Al0.75Ga0.25N/In0.125Ga0.875N on GaN(0001) / ML-HSE06+SOC (remark: this method failed a lab check) / conduction band offset of the second layer with respect to the first layer: -1.27 eV